These calculated values have been blurred a little, so none is exact

We ran approximate HSE06 on substitutional Sr on the Hf site directly beside substitutional W on the Hf site in monoclinic HfO2 (remark: the host may rearrange around Sr_Hf–W_Hf(+2)) and found that its +2/0 transition level relative to the CBM (downward) is 4.66 eV.

When a nearest-neighbor pair of a missing gallium atom and boron substituting for gallium in wurtzite GaN is calculated with approximate HSE06 (remark: B_Ga–v_Ga can rearrange into a lower defect), the charge transition level (+1/0) below the conduction band minimum is 2.41 eV.

We ran approximate HSE06 on Al on Si's site next to Sn on Si's site in diamond cubic Si in Fd-3m (remark: Al_Si–Sn_Si(+1) may not be converged; Al_Si–Sn_Si(0) may not be converged; at or just beyond a band edge in HSE06) and found that its +1/0 transition level relative to the CBM (downward) is 0.68 eV.

We ran approximate HSE06 on a complex of As substituting for Si and O on the C site in 4H-SiC and found that its binding energy (positive if they attract) (between neutral defects) is 2.44 eV.

When a single Al vacancy immediately neighbouring an extra H atom between lattice sites in sapphire (Al2O3) is calculated with approximate HSE06, the ε(-1/-2) referenced to the valence band edge is 1.44 eV.

When interstitially diffusing Pt in charge state +2 in monoclinic ZrO2 is calculated with approximate r2SCAN, the rate-limiting migration barrier (along [1 0 1]) is 3.7 eV.

When Mg on Si's site next to P on Si's site in α-quartz SiO2 is calculated with approximate HSE06 (remark: the host may rearrange around Mg_Si–P_Si(+1)), the thermodynamic charge transition level (+1/0) from the valence band is 1.39 eV.

When the Hf_In-Zn_Ga pair in InGaZnO4 in P2/m (an ordered alloy) is calculated with approximate HSE06, the neutral-state association energy is 2.75 eV.

We ran approximate HSE06 on magnesium replacing a hafnium atom next to tantalum at a hafnium site in HfZrO4 in Pc (an ordered alloy) (remark: some electrons of Mg_Hf–Ta_Hf(-5) may be the host's own; Mg_Hf–Ta_Hf(-5) may not be converged; some electrons of Ta_Hf(-3) may be the host's own) and found that its pair binding energy at total charge -5 is -0.54 eV.

When titanium migration by the interstitial mechanism in InP in F-43m (zinc-blende, charge +4) is calculated with approximate HSE06, the diffusion barrier (in all three dimensions) is 2.39 eV.